None of the values below was calculated or measured; each is a machine-learned estimate of what the named method would yield. Some random noise has been added.

For one W atom in an interstitial position where PdGe meets Ge(001) (remark: an idealized interface), the ML-estimated r2SCAN interface segregation energy (referenced to the dopant inside the semiconductor, negative if the best interface site attracts it) is -2.5 eV.
What does ML-estimated r2SCAN give for the minimum segregation energy (interface minus semiconductor interior, at the most favourable site) of an extra Au atom between lattice sites at the Si(001) face beneath a layer of ZrGe2 (C49) (remark: an idealized interface)? -2.0 eV.
The value we adopt for the ML-estimated r2SCAN dopant segregation energy of the Ta5Si3/SiGe(001) interface with substitutional Al on the Si site (remark: an idealized interface) is about -0.9 eV.
The ML-estimated r2SCAN prediction for the interfacial dopant segregation energy of an extra Na atom between lattice sites where Mo2B (relaxed from COD 1511240) meets Si(001) (remark: an idealized interface) is about -1.5 eV.
System: the Sc3Si5/Ge(001) interface with the Cl_i defect (remark: an idealized interface); functional: ML-estimated r2SCAN; interfacial segregation energy: about -4.3 eV.
When Sb at a site normally held by Si at the junction of TiGa3 and Si(001) (remark: an idealized interface) is treated with ML-estimated r2SCAN, the segregation energy (dopant energy at the best interface site minus that inside the semiconductor) is -0.79 eV.
The ML-estimated r2SCAN number for the bulk-to-interface transfer energy (dopant energy at the best interface site minus that in the semiconductor) of Bi at a site normally held by Ge at the junction of MoAl5 and Ge(111) (remark: an idealized interface) is -1.7 eV.
The ML-estimated r2SCAN prediction for the interfacial segregation energy of the As-on-Si substitution sitting between the amorphous HfTiO4 film and the Si(001) surface (remark: an idealized interface; a learned potential made the glass) is -0.5 eV.
As for interstitial vanadium at an interface site in the YGe (CrB type)/Si(001) stack (remark: an idealized interface), the segregation energy (minimum dopant energy over interface sites minus its energy within the semiconductor) with ML-estimated r2SCAN comes out at -0.6 eV.
Within ML-estimated r2SCAN, the segregation energy for In at a site normally held by Si at the boundary between Si(110) and a film of ScIr (remark: an idealized interface) comes to -0.7 eV.
The entry for the Li interstitial at the interface between amorphous Zr0.9Al0.1O1.95 and Si(001) (remark: an idealized interface; a learned potential made the glass) records the ML-estimated r2SCAN solute segregation energy (energy with the dopant at its preferred interface site less that with it in the semiconductor) as about -1.6 eV.
The ML-estimated r2SCAN dopant segregation energy for In on the Si sublattice at the interface of LaGe (relaxed from COD 7222537) on Si(001) (remark: an idealized interface) is -1.70 eV.
The ML-estimated r2SCAN result for the segregation energy per dopant atom of As on the Si sublattice at the interface between amorphous Hf0.6Mg0.4O1.6 and Si(001) (remark: an idealized interface; a learned potential made the glass) is -0.3 eV.
